Estimates from a network trained on simulations for materials that may not exist

According to ML-r2SCAN+rVV10 with HSE06 band edges, PbS(110)/HgCdTe2(112) [zincblende (110)] has a valence band offset of PbS with respect to HgCdTe2 of 0.1 eV.
At the ML-r2SCAN+rVV10 with HSE06 band edges level, RbF(100)/BaCu4S3(011) shows a valence band offset of RbF with respect to BaCu4S3 of -4.3 eV.
At the ML-r2SCAN+rVV10 with HSE06 band edges level, RbDyO2(0001)/NaTmS2(10-14), fit 3 (remark: 4f levels left out) shows a valence band offset of RbDyO2 with respect to NaTmS2 of 2.5 eV.
According to ML-r2SCAN+rVV10 with HSE06 band edges, Na2S(110)/hexagonal MoTe2(0001) has a valence band offset of Na2S with respect to MoTe2 of -0.6 eV.
At the ML-r2SCAN+rVV10 with HSE06 band edges level, HfSe3(001)/Ge(111), fit 2 shows a valence band offset of HfSe3 with respect to Ge of -0.4 eV.
According to ML-r2SCAN+rVV10 with HSE06 band edges, Al4CO4(010)/CuGaS2(110) has a valence band offset of Al4CO4 with respect to CuGaS2 of -2.3 eV.
According to ML-r2SCAN+rVV10 with HSE06 band edges, Sr3SiO5(101)/P(010) has a valence band offset of Sr3SiO5 with respect to P of -2.6 eV.
At the ML-r2SCAN+rVV10 with HSE06 band edges level, cubic GeTe(111)/Li3P(0001) shows a valence band offset of GeTe with respect to Li3P of 0.8 eV.
According to ML-r2SCAN+rVV10 with HSE06 band edges, ferroelectric orthorhombic ZrO2(100)/rhombohedral Ga2O3(0001) has a valence band offset of ZrO2 with respect to Ga2O3 of -0.5 eV.
According to ML-r2SCAN+rVV10 with HSE06 band edges, RbCl(110)/Bi2O2Se(103), fit 2 has a valence band offset of RbCl with respect to Bi2O2Se of -2.3 eV.
At the ML-r2SCAN+rVV10 with HSE06 band edges level, c-BN(110)/MoO3(100), fit 2 shows a valence band offset of BN with respect to MoO3 of 1.9 eV.
According to ML-r2SCAN+rVV10 with HSE06 band edges, Fm-3m SnTe(100) on P212121 ZnO2H2(101) has a valence band offset of SnTe with respect to ZnO2H2 of 4.0 eV.
At the ML-r2SCAN+rVV10 with HSE06 band edges level, MgO(100)/Ag2BaS2(0001) shows a valence band offset of MgO with respect to Ag2BaS2 of -1.4 eV.
At the ML-r2SCAN+rVV10 with HSE06 band edges level, InAs(110)/BAsO4(100) shows a valence band offset of InAs with respect to BAsO4 of 5.5 eV.
According to ML-r2SCAN+rVV10 with HSE06 band edges, P-3m1 BaMg2Sb2(0001) on I41/a NbO2(100) has a valence band offset of BaMg2Sb2 with respect to NbO2 of 0.8 eV.
At the ML-r2SCAN+rVV10 with HSE06 band edges level, P4/nmm CaHBr(001) on P21/m ZrSe3(001) shows a valence band offset of CaHBr with respect to ZrSe3 of -1.5 eV.